formula & symmetry & system & method & remark & formation energy with Fermi level in mid gap [eV] \\
\hline
Li3NbO4 & I-43m & Cl on O's site, in the growth that favours it most & ML-r2SCAN with HSE06 band edges & further charges may be stable & 0.99 \\